A fitted model's guesses for possibly hypothetical materials (not first-principles results).

We ran ML-r²SCAN on the (21-34) face of Nb₂S₃ (space group No. 148) and found that its E_vac − EF is 4.59 eV.